Calculated results with some random noise added

Ni (Fm-3m), interstitial F diffusion, fcc by approximate r2SCAN -> migration barrier (in all three dimensions) 0.77 eV
cubic O3Y2 (Ia-3), Ge–vacancy complex (GeY–VY) by approximate HSE06 -> binding energy (positive if they attract) (Ge_Y(+1) + v_Y(-3) → Ge_Y–v_Y(-2)) 1.66 eV
Si-I, F interstitial (F_i) by approximate HSE06 -> transition level above valence band (+1/-1) 1.07 eV
diamond (C), B–Mg complex (BC–MgC) by approximate HSE06 -> transition level above valence band (0/-1) 2.08 eV
Mo (Im-3m), vacancy-assisted diffusion of substitutional Ge on Mo sites, bcc by approximate r2SCAN -> migration barrier (in all three dimensions) 1.81 eV
zinc-blende GaP (F-43m), Zn–vacancy complex (ZnGa–VP) by approximate HSE06 (remark: v_P can rearrange into a lower defect) -> binding energy (positive if they attract) (Zn_Ga(-1) + v_P(0) → Zn_Ga–v_P(-1)) 0.41 eV
O4SiZr (I41/amd), N–P complex (NO–PSi) by approximate HSE06 (remark: the host may rearrange around N_O–P_Si(+3)) -> binding energy (positive if they attract) (N_O(+2) + P_Si(+1) → N_O–P_Si(+3)) -0.7 eV
ZB AsGa, Ga–Te complex (GaAs–TeAs) by approximate HSE06 -> binding energy (positive if they attract) (Ga_As(0) + Te_As(+1) → Ga_As–Te_As(+1)) 0.37 eV
zinc-blende SiGe (F-43m), Sn on Ge's site next to a vacancy of Si, an ordered alloy by approximate HSE06 (remark: Sn_Ge(0) can rearrange into a lower defect) -> binding energy (positive if they attract) (Sn_Ge(0) + v_Si(+1) → Sn_Ge–v_Si(+1)) 0.75 eV
cubic SeZn, Al–vacancy complex (AlZn–VZn) by approximate HSE06 (remark: the host may rearrange around Al_Zn–v_Zn(+1)) -> transition level above valence band (+1/0) 0.51 eV
monoclinic Ga2O3, Cl–Cl complex (ClO–ClO) by approximate HSE06 -> binding energy (positive if they attract) (between neutral defects) -0.15 eV
rock-salt MgO, B–vacancy complex (BMg–VO) by approximate HSE06 (remark: B_Mg–v_O can rearrange into a lower defect) -> transition level below conduction band (0/-1) 0.04 eV
BN (F-43m), Mg–vacancy complex (MgB–VB) by approximate HSE06 (remark: Mg_B–v_B(0) can rearrange into a lower defect; Mg_B–v_B can rearrange into a lower defect) -> binding energy (positive if they attract) (between neutral defects) 1.43 eV
o-HfO2 (Pca21), Al–Mg complex (AlHf–MgHf) by approximate HSE06 (remark: the host may rearrange around Al_Hf–Mg_Hf(0); the host may rearrange around Mg_Hf(0)) -> binding energy (positive if they attract) (Al_Hf(0) + Mg_Hf(0) → Al_Hf–Mg_Hf(0)) 1.14 eV
ordered Hf0.5Zr0.5O2 (Pc), hafnium–oxygen divacancy (VHf–VO), compositionally ordered alloy by approximate HSE06 (remark: v_Hf–v_O(-4) may not be converged) -> transition level above valence band (-3/-4) 5.32 eV
4H-CSi, N–N complex (NC–NC) by approximate HSE06 (remark: N_C–N_C(+1) may not be converged) -> transition level above valence band (+2/+1) 2.8 eV
N2OSi2 (Cmc21), interstitial Fe diffusion, orthorhombic, neutral charge state, unpaired electrons: 2 by approximate HSE06 -> migration barrier (along [0 0 1]) 0.56 eV
GaInO4Zn (P2/m), Al–Zn complex (AlGa–ZnGa), compositionally ordered alloy by approximate HSE06 -> binding energy (positive if they attract) (Al_Ga(0) + Zn_Ga(-1) → Al_Ga–Zn_Ga(-1)) -0.25 eV
alpha-quartz O2Si, Ge–Ge complex (GeSi–GeSi) by approximate HSE06 -> binding energy (positive if they attract) (Fermi level at mid-gap) -0.41 eV
GaN (P63mc), interstitial Co diffusion, wurtzite, 2+ charge state, unpaired electrons: 3 by approximate r2SCAN -> migration barrier (within the (0 0 1) plane) 1.36 eV
wurtzite AlN (P63mc), Zn on Al's site next to a vacancy of N by approximate HSE06 -> transition level above valence band (+2/+1) 1.59 eV
2H-MoS2, C–F complex (CS–FS) by approximate HSE06 (remark: at or just beyond a band edge in HSE06) -> transition level above valence band (+1/0) 0.1 eV
FOY (R-3m), interstitial Pt diffusion, rhombohedral, neutral charge state by approximate r2SCAN -> migration barrier (within the (0 0 1) plane) 1.32 eV
α-Al2O3, Ca–Cl complex (CaAl–ClO) by approximate HSE06 -> binding energy (positive if they attract) (Ca_Al(0) + Cl_O(+1) → Ca_Al–Cl_O(+1)) 0.86 eV